Within ML-r2SCAN, NbAlNiGa [I4̄m2] is found to have a SOC-corrected formation energy of -0.37 eV per atom.

Within ML-r2SCAN, Y₂Co₂Sn₂C [C2/m] is found to have a SOC-corrected formation energy of -0.43 eV per atom.